Surrogate-model predictions

At the ML-estimated r2SCAN+rVV10 level, tetragonal Hf2Si(001)/tetragonal Ta4N5(001) shows a work of separation of 3.98 J/m².
At the ML-estimated r2SCAN+rVV10 level, tetragonal NbRu(110)/hexagonal MoTe2(0001) (remark: this method failed a lab check: work of separation) shows a work of separation of 1.53 J/m².
According to ML-estimated r2SCAN+rVV10, P-3m1 Ba3MgNb2O9(01-11) on R3m ZrCl2(0001) has a work of separation of 0.37 J/m².
At the ML-estimated r2SCAN+rVV10 level, cubic Ag(100)/hexagonal NiSb(10-11) shows a work of separation of 2.24 J/m².
According to ML-estimated r2SCAN+rVV10, orthorhombic HfSi(001)/hexagonal Tm(0001) has a work of separation of 2.86 J/m².
According to ML-estimated r2SCAN+rVV10, cubic Ca4Al6O13(100)/cubic ZnSe2(100) has a work of separation of 0.71 J/m².
At the ML-estimated r2SCAN+rVV10 level, tetragonal TiAl3(001)/monoclinic SrNb2O6(010) (remark: this method failed a lab check: work of separation) shows a work of separation of 1.84 J/m².
According to ML-estimated r2SCAN+rVV10, Pm-3m NbO(100) on I4/mcm Mo2B(211) has a work of separation of 4.46 J/m².
According to ML-estimated r2SCAN+rVV10, Cmcm Pd3S(001) on R-3m NaInS2(10-14) (remark: this method failed a lab check: work of separation) has a work of separation of 1.28 J/m².
At the ML-estimated r2SCAN+rVV10 level, tetragonal Mo3B2(100)/tetragonal Mo2N(001) shows a work of separation of 5.07 J/m².
At the ML-estimated r2SCAN+rVV10 level, Pm-3m Ni3Si(110) on Fm-3m LiCl(100) (remark: this method failed a lab check: work of separation) shows a work of separation of 0.83 J/m².
According to ML-estimated r2SCAN+rVV10, cubic SrSe(100)/SnSe(010) [Cmcm] has a work of separation of 0.55 J/m².
At the ML-estimated r2SCAN+rVV10 level, cubic RuAl(110)/monoclinic InTaO4(010) (remark: this method failed a lab check: work of separation) shows a work of separation of 1.87 J/m².
According to ML-estimated r2SCAN+rVV10, hexagonal BaAg5(0001)/rhombohedral Fe2O3(0001) (remark: this method failed a lab check: work of separation) has a work of separation of 2.06 J/m².
According to ML-estimated r2SCAN+rVV10, tetragonal Na2HgO2(110)/cubic CuI(110) has a work of separation of 0.33 J/m².
At the ML-estimated r2SCAN+rVV10 level, cubic LaSb(100)/TiO2(100) [P4_2/mnm] (remark: this method failed a lab check: work of separation) shows a work of separation of 1.07 J/m².